Surrogate-model predictions

[ML-HSE06] 4H-SiC in P63mc, single Al atom replacing C in the first coordination shell of a single Ag atom replacing C: binding energy (positive if they attract) (Fermi level at mid-gap) = 1.09 eV
[estimated HSE06] monoclinic HfO2 in P21/c, nearest-neighbour pair of B on the Hf sublattice and the O_i defect: charge-conserving binding energy for B_Hf(-1) + O_i(-2) → B_Hf–O_i(-3) = 0.45 eV
[ML-HSE06] 2H-AlN, complex of Li occupying one Al site and the As_N substitutional defect at nearest-neighbour separation: binding energy (positive if they attract) (Fermi level at mid-gap) = 0.81 eV
[ML-HSE06] wurtzite GaN, Li on Ga's site next to Te on N's site: pair binding energy at total charge +2 = 3.69 eV
[estimated HSE06] bulk 2H-MoS2, substitutional yttrium on the molybdenum sublattice paired with an oxygen interstitial: binding energy of the -1 complex = 0.37 eV
[estimated HSE06] α-Al2O3, Lu_Al-V_O pair: association energy for Lu_Al(0) + v_O(+1) → Lu_Al–v_O(+1) = 0.92 eV
[ML-HSE06] wurtzite zinc oxide, interstitial vanadium paired with interstitial Be: binding energy (positive if they attract) (between neutral defects) = -0.06 eV